* Ga₅Co₃O₁₂ in Ia3̄d, cubic, interstitial S: an ML model of the study of a defect (r²SCAN, against HSE06's band edges) (remark: further charges may be stable) defect formation energy E_f (EF at midgap, most favorable chemical potentials) 4.80 eV
* PbZr₀.₇₅Ti₀.₂₅O₃/Na₀.₅Ag₀.₅TaO₃ heterojunction, strained to Sr₀.₅Pb₀.₅Hf₀.₇₅Ti₀.₂₅O₃ (001): an ML model of a dielectric-dependent hybrid with spin–orbit coupling (remark: this method failed a lab check) conduction-band offset (Na₀.₅Ag₀.₅TaO₃ minus PbZr₀.₇₅Ti₀.₂₅O₃) -0.12 eV
* ZrHf₂YBr₄ in P1, triclinic: ML-r²SCAN predicted VBM–CBM gap 0.04 eV
* ordered MnSe₀.₈₇₅S₀.₁₂₅ in Amm2, orthorhombic, calculated at 300 K: ML-r²SCAN isotopically pure lattice thermal conductivity 2.60 W/(m·K)